# Approximate values from a learned model

When the (110) surface of Mo4Si3 [Imm2] is calculated with ML-r2SCAN, the surface formation energy is 2.28 J/m².